ML estimates for known or invented materials:

ML-r2SCAN run on CoTi2SnO6 [#38], at 300 K finished: Λ_median of heat-carrying phonons = 25.8 nm